Machine-learning estimates, not calculations

TaAs(101) [I4_1md]/NaYS2(0001) [R-3m] interface
functional: estimated r2SCAN+rVV10
remark: this method failed a lab check: work of separation
work of separation per unit area: 0.45 J/m²

Co(111) [Fm-3m]/CuAl2(211) [I4/mcm] interface
functional: estimated r2SCAN+rVV10
work of separation per unit area: 3.57 J/m²

P63/mmc Zr(0001) on I-42d ZnCN2(110)
functional: estimated r2SCAN+rVV10
remark: this method failed a lab check: work of separation
work of separation per unit area: 2.35 J/m²

Im-3m Ta(110) on Fm-3m NdN(100)
functional: estimated r2SCAN+rVV10
remark: this method failed a lab check: work of separation
work of separation per unit area: 2.6 J/m²

ScAl3(110) [Pm-3m]/BaSnO3(110) [Pm-3m] interface
functional: estimated r2SCAN+rVV10
remark: this method failed a lab check: work of separation
work of separation per unit area: 2.93 J/m²

Ti6Ge5(110) [Ibam]/TmTl(111) [Pm-3m] interface
functional: estimated r2SCAN+rVV10
work of separation per unit area: 2.51 J/m²

LaPd3(110) [Pm-3m]/In4Se3(010) [Pnnm] interface
functional: estimated r2SCAN+rVV10
remark: this method failed a lab check: work of separation
work of separation per unit area: 1.41 J/m²

AuSn4(010) [Ccce]/SrTl(100) [Pm-3m] interface
functional: estimated r2SCAN+rVV10
work of separation per unit area: 1.62 J/m²

AlInAs2(100) [P-4m2] [zincblende (110)]/Bi2Al4O9(100) [Pbam] interface
functional: estimated r2SCAN+rVV10
work of separation per unit area: 1.35 J/m²

Pmmn Cu3Sn(100) on P63/mmc Ta3AlC2(0001)
functional: estimated r2SCAN+rVV10
work of separation per unit area: 3.62 J/m²

BaO(100) [Fm-3m]/RbCl(110) [Fm-3m] interface
functional: estimated r2SCAN+rVV10
work of separation per unit area: 0.29 J/m²

Ti3InN(100) [Pm-3m]/Nd2S3(101) [Pnma] interface
functional: estimated r2SCAN+rVV10
remark: this method failed a lab check: work of separation
work of separation per unit area: 1.78 J/m²

Fm-3m TaC(100) on P-3m1 Ni2In3(01-11)
functional: estimated r2SCAN+rVV10
work of separation per unit area: 2.1 J/m²

MgAg(111) [Pm-3m]/BaSrTi2O6(110) [I4mm] [perovskite (100)] interface
functional: estimated r2SCAN+rVV10
remark: this method failed a lab check: work of separation
work of separation per unit area: 1.77 J/m²

GaO2H(100) [Pnma]/Li3Sb(100) [Fm-3m] interface
functional: estimated r2SCAN+rVV10
work of separation per unit area: 0.78 J/m²

P63/mmc C(0001) on Pna21 CdP2(110)
functional: estimated r2SCAN+rVV10
remark: this method failed a lab check: work of separation
work of separation per unit area: 0.28 J/m²

Pm-3m ThRh3(100) on R-3 Mo3Te4(01-12)
functional: estimated r2SCAN+rVV10
work of separation per unit area: 2.52 J/m²

Os(0001) on YB-ended YB2(11−21) (aluminium diboride structure)
functional: estimated r2SCAN+rVV10
remark: this method has passed no lab check, and failed one on pairs that react
interface separation energy: 4.66 J/m²

Pm-3m YPt3(100) on R-3m KErTe2(10-14)
functional: estimated r2SCAN+rVV10
remark: this method failed a lab check: work of separation
work of separation per unit area: 1.71 J/m²

V(110) [Im-3m]/VRh3(110) [Pm-3m] interface
functional: estimated r2SCAN+rVV10
work of separation per unit area: 5.27 J/m²

I-42m Ag2BaGeS4(100) on F-43m GaAs(111)A
functional: estimated r2SCAN+rVV10
work of separation per unit area: 0.79 J/m²

Im-3m Ta(110) on I-42d ZnSnSb2(110)
functional: estimated r2SCAN+rVV10
remark: this method failed a lab check: work of separation
work of separation per unit area: 2.45 J/m²

Ia-3 Gd2O3(110) on Pm-3m Sr3BiN(110)
functional: estimated r2SCAN+rVV10
work of separation per unit area: 1.48 J/m²

NbN(100) [Fm-3m]/InTe(100) [Fm-3m] interface
functional: estimated r2SCAN+rVV10
work of separation per unit area: 1.34 J/m²

R-3 Mo3Te4(11-20) on I4/mmm Pt2Si(100)
functional: estimated r2SCAN+rVV10
work of separation per unit area: 1.11 J/m²

In2Si2O7(110) [C2/m]/YOF(01-12) [R-3m] interface
functional: estimated r2SCAN+rVV10
work of separation per unit area: 1.43 J/m²

TiAl(001) [P4/mmm]/ScPt(110) [Pm-3m] interface
functional: estimated r2SCAN+rVV10
work of separation per unit area: 3.66 J/m²

P42/n Hf3Ge(110) on Ibam Ti6Ge5(010)
functional: estimated r2SCAN+rVV10
work of separation per unit area: 3.98 J/m²

Pcca BiGaO3(010) on Pnna BiTaO4(010)
functional: estimated r2SCAN+rVV10
work of separation per unit area: 1.54 J/m²

Pnma LaYO3(001) on P4/nmm AgLaOS(102)
functional: estimated r2SCAN+rVV10
work of separation per unit area: 1.03 J/m²

Ni3C(10-14) [R-3c]/NbTe4(110) [P4/mcc] interface
functional: estimated r2SCAN+rVV10
work of separation per unit area: 2.27 J/m²

Ca(100) [Fm-3m]/BeSe(100) [F-43m] interface
functional: estimated r2SCAN+rVV10
remark: this method failed a lab check: work of separation
work of separation per unit area: 1.32 J/m²